Estimates, from a fitted model

# ML-estimated elastic constant C33 [GPa]; ML-estimated Debye temperature [K]; ML-estimated energy of formation [eV/atom]; ML-estimated linear coefficient of thermal expansion [10⁻⁶/K]
Zn0.96Ag0.04F2 | 169, 405, -2.59, 12
H1 Hg1 | 33.9, 113, 0.18, 35
SrTe4B2 | 48.8, 174, -0.44, 17
F6 Rb2 Ti1 | 49.0, 251, -3.44, 27
Li1 S3 Ta1 | 104, 280, -1.19, 18
I1 O4 Yb1 | 129, 291, -1.89, 15
Zr5C3 | 286, 484, -0.93, 6.5
Zn2PdO4 (R-3) | 212, 404, -1.24, 9
C1 Co1 O6 Y2 | 207, 492, -2.77, 11
Cr5 Si2 (P41212) | 335, 672, -0.28, 10
Mg1 P2 | 86, 412, -0.53, 4.2
ordered Cs1.5Na0.5CrO4 | 52, 234, -2.10, 30
Ga1 O4 V1 (P3121) | 103, 357, -2.29, 9
ordered Mg0.5Zn0.5F2 | 162, 473, -3.26, 10
BaBr0.05I0.95F | 34.9, 188, -3.22, 27
HoNi2Se2C | 179, 275, -0.69, 11
Ga1 Na1 S2 | 40.3, 265, -1.18, 16
FeGe0.8Sn0.2 | 253, 371, -0.10, 15
CeTaSi2Rh3C | 291, 334, -0.82, 9
B2 C1 Ho1 Mn2 | 300, 520, -0.51, 10
HgI0.96Cl0.04 | 48.6, 96.7, -0.32, 58
HgP2 | 88, 251, -0.06, 11
Mg0.982Co0.018O2H2 (P-3m1) | 48.9, 576, -1.90, 15
F4 Ge1 Sr1 | 46.4, 284, -3.18, 22